# Estimates from a network trained on simulations (not simulated directly)

When monolayer SnSe2 on Al(100) is calculated with ML-r2SCAN+rVV10 with HSE06 band edges (remark: this method failed a lab check), the E_c − E_F at the interface is 0.29 eV. We ran an ML model of a learned potential on Al₀.₆Si₀.₄OxNy glass (N/(N+O) = 0.27) and found that its mass density ρ_m is 2.81 g/cm3.